Surrogate-model predictions

estimated r2SCAN+rVV10 predicts that cubic ZrRh3 (111) on a cubic LaMg2 (111) substrate has a W_sep of 3.37 J m⁻². estimated r2SCAN+rVV10 predicts that Pm-3m ErMg(110) on Pm-3m SrMg(110) has a W_sep of 1.47 J m⁻². estimated r2SCAN+rVV10 gives Cmcm CaSO4(001) on P-3m1 BaMg2As2(0001) a W_sep of 0.45 J m⁻². estimated r2SCAN+rVV10 predicts that hexagonal Cd (10-11) on an orthorhombic CaNb2O4 (100) substrate (remark: this method failed a lab check: work of separation) has a W_sep of 1.24 J m⁻². estimated r2SCAN+rVV10 gives orthorhombic ScGe2 (010) on a tetragonal Si3Ge (112) [diamond structure (110)] substrate (remark: this method failed a lab check: work of separation) a W_sep of 2.29 J m⁻². estimated r2SCAN+rVV10 predicts that tetragonal Sn (100) on a tetragonal NiF2 (100) substrate (remark: this method failed a lab check: work of separation) has a W_sep of 0.46 J m⁻². estimated r2SCAN+rVV10 predicts that orthorhombic ZrSi (111) on an orthorhombic Ni3B (001) substrate has a W_sep of 3.71 J m⁻². estimated r2SCAN+rVV10 gives tetragonal Nb5Ge3 (110) on a hexagonal NbN (10-10) substrate a W_sep of 3.11 J m⁻². estimated r2SCAN+rVV10 gives cubic Cu3NbSe4 (100) on a tetragonal K2MgH4 (001) substrate a W_sep of 0.83 J m⁻². estimated r2SCAN+rVV10 gives the Sr (001)/B-terminated MgB2 (0001) (aluminium diboride structure) interface (remark: this method has passed no lab check, and failed one on pairs that react) a W_sep of 2.74 J m⁻². estimated r2SCAN+rVV10 predicts that β′-NbRu (101) on a β-Mo2N (101) substrate has a W_sep of 5.19 J m⁻². estimated r2SCAN+rVV10 predicts that the Ce (111)/ZrN (001) (rock salt structure) interface (remark: this method has passed no lab check, and failed one on pairs that react) has a W_sep of 2.39 J m⁻². estimated r2SCAN+rVV10 predicts that cubic CsH (110) on a cubic ErAuSn (110) substrate has a W_sep of 1.17 J m⁻². estimated r2SCAN+rVV10 predicts that cubic LaSn3 (110) on a body-centered tetragonal In (101) substrate has a W_sep of 1.15 J m⁻². estimated r2SCAN+rVV10 gives P4/nmm TaMoN(001) on P6/mmm TaB2(10-12) a W_sep of 3.25 J m⁻². estimated r2SCAN+rVV10 predicts that cubic LaNi2 (110) on a rhombohedral RbHoO2 (10-14) substrate (remark: this method failed a lab check: work of separation) has a W_sep of 1.29 J m⁻². estimated r2SCAN+rVV10 predicts that rhombohedral HgIn (01-12) on a C49 ZrSi2 (001) substrate has a W_sep of 1.45 J m⁻². estimated r2SCAN+rVV10 predicts that cubic YB6 (110) on a tetragonal PbTiO3 (210) substrate (remark: this method failed a lab check: work of separation) has a W_sep of 2.06 J m⁻². estimated r2SCAN+rVV10 predicts that cubic SrMg (110) on a bcc Ta (110) substrate has a W_sep of 2.2 J m⁻². estimated r2SCAN+rVV10 predicts that hexagonal Zr (0001) on a L12 NbIr3 (100) substrate has a W_sep of 6.2 J m⁻². estimated r2SCAN+rVV10 gives rhombohedral RbDyO2 (10-14) on a thortveitite-type In2Si2O7 (110) substrate a W_sep of 1.24 J m⁻². estimated r2SCAN+rVV10 predicts that hexagonal Nb3Te4 (10-10) on a cubic ScAs (100) substrate has a W_sep of 0.96 J m⁻². estimated r2SCAN+rVV10 predicts that tetragonal V3B2 (100) on a tetragonal Si3Ge (112) [diamond structure (110)] substrate (remark: this method failed a lab check: work of separation) has a W_sep of 3.69 J m⁻². estimated r2SCAN+rVV10 predicts that hexagonal PdTe (10-10) on a cubic Lu2Ti2O7 (110) substrate (remark: this method failed a lab check: work of separation) has a W_sep of 0.33 J m⁻². estimated r2SCAN+rVV10 predicts that C15 YRh2 (111) on a hexagonal Sm (0001) substrate has a W_sep of 2.97 J m⁻². estimated r2SCAN+rVV10 predicts that the Ba (110)/Ni2B (112) (CuAl2 structure) interface (remark: this method has passed no lab check, and failed one on pairs that react) has a W_sep of 2.51 J m⁻². estimated r2SCAN+rVV10 gives cubic RbCl (100) on a cubic Ag2O (110) substrate a W_sep of 0.58 J m⁻². estimated r2SCAN+rVV10 gives tetragonal TiAl3 (001) on a monoclinic ZrSe3 (001) substrate (remark: this method failed a lab check: work of separation) a W_sep of 1.67 J m⁻². estimated r2SCAN+rVV10 predicts that trigonal Sb2Te (0001) on a fcc Rh (110) substrate has a W_sep of 2.87 J m⁻². estimated r2SCAN+rVV10 predicts that F-43m BeSe(110) on P213 FeSi(110) has a W_sep of 0.83 J m⁻². estimated r2SCAN+rVV10 predicts that orthorhombic TiGe2 (001) on a palmierite-type Ba3V2O8 (0001) substrate (remark: this method failed a lab check: work of separation) has a W_sep of 0.55 J m⁻². estimated r2SCAN+rVV10 gives Fm-3m Ir(100) on I4/mcm CuAl2(101) a W_sep of 5.31 J m⁻².